Calculated results with some random noise added

diamond cubic Si [Fd-3m], Te at a Si site next to an O atom at an interstitial site; approximate HSE06; binding energy of the pair in charge state +1: -0.12 eV
theta-Al2O3 [C2/m], Si atom occupying an Al site paired with an Al vacancy; approximate HSE06 (remark: the host may rearrange around Si_Al–v_Al(-1)); reaction energy gain for Si_Al(+1) + v_Al(-2) → Si_Al–v_Al(-1): 0.94 eV
wurtzite GaN, C_Ga-P_N complex; approximate HSE06 (remark: C_Ga–P_N(+1) can rearrange into a lower defect; C_Ga–P_N can rearrange into a lower defect); binding energy when E_F lies at the conduction band's bottom: 1.91 eV
β-Ga2O3, Ca substituting for Ga adjacent to F substituting for O; approximate HSE06; binding energy when E_F lies at the host's own trapped hole's level: 0.68 eV
monoclinic HfO2, O_i-O_i complex; approximate HSE06 (remark: O_i–O_i(0) is lower with its parts further apart); binding energy (positive if they attract) (O_i(0) + O_i(0) → O_i–O_i(0)): -0.24 eV
2H-MoS2 [P63/mmc], C in place of one S atom next to a Nb atom occupying a Mo site; approximate HSE06; defect-pair binding energy for C_S(0) + Nb_Mo(-1) → C_S–Nb_Mo(-1): -0.19 eV
4H-SiC, first-neighbour pair formed by the F interstitial and substitutional F on the C site; approximate HSE06; binding energy, neutral complex from neutral partners: 4.56 eV
wurtzite AlN, Be at a site normally held by Al and B on the Al sublattice on neighbouring sites; approximate HSE06; binding energy (positive if they attract) (B_Al(0) + Be_Al(-1) → B_Al–Be_Al(-1)): -0.04 eV
Hf0.5Zr0.5O2 in hafnia's polar orthorhombic form, with Hf and Zr in alternate (001) planes, Ga_Hf substitution paired with a vacant O site; approximate HSE06 (remark: the host may rearrange around Ga_Hf(+1)); binding energy when E_F lies at the host's own trapped hole's level: 0.37 eV